ML estimates for possibly hypothetical materials:

Within ML-r²SCAN+rVV10 with HSE06 band edges, the 1L GeS/VTe<sub>2</sub> interface (remark: this method failed a lab check) is found to have a Schottky barrier to the conduction band of 1.67 eV. Within ML-r2SCAN, orthorhombic TiWB<sub>2</sub> (space group No. 38) is found to have an E<sub>form</sub> of -0.82 eV atom⁻¹. Within ML-r2SCAN, the (001) orthorhombic Cu<sub>4</sub>MnAl surface (space group No. 59) is found to have an E<sub>ads</sub>(H) from r2SCAN of -0.25 eV. Within ML-r2SCAN, rhombohedral Mg<sub>2</sub>Sc<sub>18</sub>AsRh<sub>4</sub> (space group No. 166) is found to have an incompressibility of 70 GPa. Within ML-r²SCAN+U, HoFe3B4O12 (space group P3121) (remark: 4f levels left out) is found to have an estimated bandgap of 2.65 eV. Within ML-HSE06+SOC, the Ru/Ge<sub>0.25</sub>Si<sub>0.75</sub> interface (substrate: GaAs(110)) (remark: this method failed a lab check) is found to have a valence-band offset (Ru minus Si<sub>0.75</sub>Ge<sub>0.25</sub>) of -0.29 eV. MgAl<sub>2</sub>O<sub>4</sub>(111) covered by Gd<sub>2</sub>BiO<sub>2</sub>(101) was studied in ML-r²SCAN+rVV10 with HSE06 band edges (remark: this method failed a lab check; 4f levels left out), where its Schottky barrier to the conduction band equals 2.81 eV. orthorhombic CsCl (space group No. 63) was studied in ML-r²SCAN+rVV10 (remark: without LO-TO splitting), where its highest phonon wavenumber at q = 0 (without LO–TO splitting) equals 142 cm⁻¹. Within ML-r²SCAN+rVV10, a-Si<sub>0.54</sub>B<sub>0.28</sub>P<sub>0.18</sub>O<sub>1.95</sub> (remark: a learned potential made the glass) is found to have a tensile modulus of 49.9 GPa. Within ML-r2SCAN, tetragonal Co<sub>8</sub>NiPt<sub>3</sub>Rh<sub>20</sub> (space group No. 123) is found to have an estimated bandgap of 0.00 eV. Sr2RhPt3 (space group R-3m) was studied in ML-r2SCAN, where its incompressibility equals 128 GPa. Within ML-r2SCAN, Rh with Ga in solid solution (500 K) is found to have an intergranular segregation free energy of -0.33 eV. a-Te<sub>0.71</sub>B<sub>0.24</sub>Zn<sub>0.05</sub>O<sub>1.83</sub> was studied in ML-r²SCAN+rVV10 (remark: a learned potential made the glass), where its formation energy equals -1.38 eV atom⁻¹. tetragonal Ce<sub>2</sub>Cd<sub>3</sub>CoNi<sub>8</sub>Ag<sub>4</sub> (space group No. 111) was studied in ML-r²SCAN, quasi-harmonic to first order, where its α<sub>V</sub>/3 at 300 K (r2SCAN) equals 15.0 ppm/K. Within ML-r2SCAN, the (10-10) hexagonal InGaS<sub>3</sub> surface (space group No. 169) is found to have an E<sub>surf</sub> of 0.44 J/m². A neutral Cu vacancy in Ca3CuGeO6 (space group C2/c) (Cu-rich) was studied in ML-r2SCAN, where its defect formation enthalpy ΔH<sub>f</sub> equals 2.20 eV.